A fitted model's guesses for real and hypothetical materials:

Formula	Space group	Functional	Vibrational Helmholtz free energy at 100 K [meV per atom]
Fe3Ni2O24P6V	#146	ML-r2SCAN+U	89.3
BaSrCoWO6	R3m	ML-r2SCAN+U	54.3
KSn2(AsO4)3	R-3	ML-DFT (r2SCAN)	71.8
Sn(BF4)F	Cc	ML-r2SCAN+rVV10	65.4
CuGaMn2Se4	#160	ML-DFT (r2SCAN)	19.8
AlSbO4	Cmmm	ML-r2SCAN+U	83.5
Ba3CaO6Ra2	#33	ML-DFT (r2SCAN)	28.1
AmCr2EuF2O8	#14	ML-DFT (r2SCAN)	65.1